Estimates from a network trained on simulations (not first-principles results).

F-43m AlP(110)/P-62m Pd2Ge(10-10) interface / ML-r²SCAN+rVV10 (remark: this method failed a lab check) / work of separation: 1.87 J/m²
P2/c ScNbO4(010) on P3121 Te(10-10) / ML-r²SCAN+rVV10 with HSE06 band edges / valence offset (film less substrate): -3.19 eV
amorphous germanium-antimony-selenium-sulfur (20 at.% Ge, 25 at.% Sb, 48 at.% Se and 7 at.% S) / ML-r²SCAN+rVV10 (remark: a learned potential made the glass) / density: 4.81 g/cm³
R-3m AgScO2(0001)/C2/c BiVO4(010) interface / ML-r²SCAN+rVV10 (remark: this method failed a lab check) / work of separation: 0.89 J/m²
amorphous silicon-arsenic-selenium (17 at.% Si, 5 at.% As and 78 at.% Se) / ML-r²SCAN+D3 (remark: a learned potential made the glass) / estimated gap without tail states: 1.89 eV
Nb2CS2 contact to ML WS2 / ML-r²SCAN+rVV10 with HSE06 band edges (remark: this method failed a lab check) / electron barrier: 1.76 eV
P6_222 NbGe2(0001) on Fd-3m Ge(111) / ML-r²SCAN+rVV10 with HSE06 band edges (remark: this method failed a lab check) / electron barrier: 0.69 eV
triclinic Zn3P2S8 [P-1], neutral missing sulfur atom (V_S), μ_S at the S-rich limit / ML-r²SCAN / formation energy: 1.46 eV
trigonal SrCa2Sb2 [P-3m1] / ML-HSE06 / estimated band gap: 1.80 eV
orthorhombic K2Sr5Ti5Sb12 [Immm] / ML-r²SCAN / bulk modulus: 36.5 GPa
amorphous Mg32Ga14.4O53.6 / ML-r²SCAN+rVV10 (remark: a learned potential made the glass) / density: 3.78 g/cm³
Sc8InSn7Sb7AsS40 [P63mc] / ML-r²SCAN+rVV10 / estimated band gap: 0.00 eV
Os(0001)/NaCl(110) (rock salt type) / ML-r²SCAN+rVV10 (remark: this method failed a lab check) / work of separation: 0.60 J/m²
Bi2HgO4 [I4/mmm], (001) surface / ML-r²SCAN / ionization energy: 4.85 eV
GeSe2 [I-42d], Se vacancy / ML-DD-RSH-CAM (remark: further charges may be stable) / transition level above valence band (0/-1): 1.89 eV
amorphous gallium-germanium-sulfur (24 at.% Ga, 46 at.% Ge and 30 at.% S) / an ML model of a learned potential / density: 4.19 g/cm³